Machine-learning estimates, not calculations

## tantalum(110) deposited on fluorite-structured strontium fluoride (110)
ML-r2SCAN+rVV10 results
remark: this method failed a lab check: a work of adhesion's change between two substrates
work of separation W_sep: 0.75 J/m^2

## indium(101) deposited on ruthenium diboride-structured ruthenium diboride (110)
ML-r2SCAN+rVV10 results
remark: this method has passed no lab check, and failed one on pairs that react
work of separation W_sep: 1.8 J/m^2

## face-centered cubic platinum(111)/α-Ti₂Se(010) stack
ML-r2SCAN+rVV10 results
work of separation W_sep: 4.22 J/m^2

## bct indium(101)/triclinic Nb₂Se₉(010) stack
ML-r2SCAN+rVV10 results
remark: this method failed a lab check: work of separation
work of separation W_sep: 0.59 J/m^2

## Pm-3m YZn(111) on F-43m AlSb(100)
ML-r2SCAN+rVV10 results
remark: this method failed a lab check: work of separation
work of separation W_sep: 2.43 J/m^2

## γ-Ni(100)/3C-Ag(100) stack
ML-r2SCAN+rVV10 results
work of separation W_sep: 2.99 J/m^2

## hexagonal perovskite Ba₅Ta₄O₁₅(0001)/trigonal magnesium chloride (0001) stack
ML-r2SCAN+rVV10 results
work of separation W_sep: 0.26 J/m^2

## tetragonal titanium hydride (112)/trigonal silicon nitride (101̄0) stack
ML-r2SCAN+rVV10 results
remark: this method failed a lab check: work of separation
work of separation W_sep: 2.26 J/m^2

## antimony(0001) deposited on delafossite-structured PtCoO₂(112̄0)
ML-r2SCAN+rVV10 results
remark: this method has passed no lab check, and failed one on pairs that react
work of separation W_sep: 1.42 J/m^2

## hexagonal Nb₂AlC(0001)/cubic LaRu₂(100) stack
ML-r2SCAN+rVV10 results
work of separation W_sep: 4.19 J/m^2

## Pm-3n V3Si(110) on P-3m1 HfTe2(0001)
ML-r2SCAN+rVV10 results
work of separation W_sep: 1.76 J/m^2

## orthorhombic SrSi₆N₈(100)/trirutile zinc antimonate (100) stack
ML-r2SCAN+rVV10 results
work of separation W_sep: 3.86 J/m^2

## cubic CoGa(110)/tin selenide (100) [Pnma] stack
ML-r2SCAN+rVV10 results
remark: this method failed a lab check: work of separation
work of separation W_sep: 0.99 J/m^2

## orthorhombic dinickel silicide (001)/orthorhombic potassium trisulfide (100) stack
ML-r2SCAN+rVV10 results
remark: this method failed a lab check: work of separation
work of separation W_sep: 1.79 J/m^2

## cubic cesium lead chloride (100)/t-ZrO₂(001) stack
ML-r2SCAN+rVV10 results
work of separation W_sep: 0.42 J/m^2

## monoclinic Ir₄Si₅(101̄)/monoclinic vanadium pentoxide (001) stack
ML-r2SCAN+rVV10 results
remark: this method failed a lab check: work of separation
work of separation W_sep: 1.85 J/m^2

## α-Ga(001)/orthorhombic titanium digermanide (010) stack
ML-r2SCAN+rVV10 results
work of separation W_sep: 1.52 J/m^2

## P63/mmc AlTi4N3(0001) on P4/mmm FePd(101)
ML-r2SCAN+rVV10 results
work of separation W_sep: 4.55 J/m^2

## C2/c Cu6Sn5(110) on Cmcm ScGe(001)
ML-r2SCAN+rVV10 results
work of separation W_sep: 2.1 J/m^2

## P21/c Co2Al9(101) on C2/m HgCdO2(100)
ML-r2SCAN+rVV10 results
remark: this method failed a lab check: work of separation
work of separation W_sep: 2.48 J/m^2

## cubic ScPt(111)/hexagonal Nb₅N₆(0001) stack
ML-r2SCAN+rVV10 results
work of separation W_sep: 3.31 J/m^2

## defect chalcopyrite zinc aluminum selenide (100)/cubic iron disulfide (100) stack
ML-r2SCAN+rVV10 results
work of separation W_sep: 0.5 J/m^2

## CuAu-type NbIr(101)/orthorhombic perovskite SrNbO₃(010) stack
ML-r2SCAN+rVV10 results
work of separation W_sep: 2.68 J/m^2

## hexagonal hafnium(101̄0)/L12 trinickel silicide (100) stack
ML-r2SCAN+rVV10 results
work of separation W_sep: 5.1 J/m^2

## tetragonal Mn₂Au(110)/tetragonal Hf₂Ge(112) stack
ML-r2SCAN+rVV10 results
work of separation W_sep: 2.93 J/m^2

## face-centered cubic lead(100)/cubic rubidium hexachlorotellurate (100) stack
ML-r2SCAN+rVV10 results
remark: this method failed a lab check: work of separation
work of separation W_sep: 0.19 J/m^2

## Pm-3m ScPt3(110) on Pm-3m TiIr3(110)
ML-r2SCAN+rVV10 results
work of separation W_sep: 6.19 J/m^2

## face-centered cubic actinium(110)/orthorhombic AlInN₂(100) [wurtzite (11-20)] stack
ML-r2SCAN+rVV10 results
remark: this method failed a lab check: work of separation
work of separation W_sep: 2.34 J/m^2

## hexagonal cobalt(101̄1)/cubic LaPb₃(110) stack
ML-r2SCAN+rVV10 results
work of separation W_sep: 2.31 J/m^2

## trigonal IrGe₄(0001)/hexagonal Ti₂InN(0001) stack
ML-r2SCAN+rVV10 results
work of separation W_sep: 4.27 J/m^2

## Pmc21 ScAlN2(010) [wurtzite (10-10)] on Cmcm Ta3N5(001)
ML-r2SCAN+rVV10 results
work of separation W_sep: 3.06 J/m^2

## hexagonal Sc₅Ge₃(101̄0)/cubic TaIr₃(100) stack
ML-r2SCAN+rVV10 results
work of separation W_sep: 4.77 J/m^2